Task: estimate the ML-DFT-r2SCAN result for Al<sub>3</sub>N<sub>6</sub>Zr [P6<sub>3</sub>/mcm, hexagonal].
Answer: ΔE<sub>f</sub> -1.0 eV/atom

Q: What does ML-HSE06+D3 give for Mo17ReSe36 [P-6m2]?
A: The predicted band gap is 0.8 eV.